Approximate values from a learned model for possibly hypothetical materials (not first-principles results).

[ML-r2SCAN+rVV10] amorphous Zn0.09Ge0.19Sb0.31Se0.41 (remark: a learned potential made the glass): Young's modulus = 30 GPa
[ML-r2SCAN with HSE06 band edges] BaF2 [Fm-3m], S on F's site (remark: further charges may be stable): transition level above valence band (0/-1) = 4.8 eV
[ML-r2SCAN] N4 Sc3 Ti2 Y1 [I4/m]: bulk modulus = 151 GPa
[an ML model of the study of a defect (r2SCAN+rVV10, against HSE06's band edges)] Bi3 Sb1 Te6 [P2_1/m], carbon interstitial (C_i) (remark: further charges may be stable): defect's formation energy in mid-gap, under the growth that favours it = 3.7 eV
[ML-r2SCAN+rVV10 with HSE06 band edges] Zr3GeO8(101) (I-42m) covered by Pd3Te2(110) (Cmcm) (remark: this method failed a lab check): electron barrier = 2.7 eV
[ML-r2SCAN+rVV10] C4H14F6Fr8S2Si [P-1]: formation energy = -1.2 eV per atom
[ML-r2SCAN+rVV10] As3 Ba6 Bi12 Na15 S28 (201) [C2/m]: surface energy = 0.5 J/m²
[ML-r2SCAN+rVV10, averaged at 300 K, over all directions] As2 S3 [P2_1/c]: mean hole mass = 1.3 mₑ
[ML-DD-RSH-CAM] Ac1 Ca2 N4 Nb1 [Pmn2_1], vacant nitrogen site (Va_N) (remark: further charges may be stable): transition level above valence band (+1/0) = 2.9 eV
[ML-r2SCAN] Cu1 Hg1 O2 [Imm2]: static dielectric constant = 12
[ML-r2SCAN] amorphous Co0.4Fe0.36Zr0.24 (remark: a learned potential made the glass): density = 7.8 g/cm³
[ML-r2SCAN] amorphous Al55Si40Ti5 oxynitride with 17% N (remark: a learned potential made the glass): predicted gap with tail states = 2.6 eV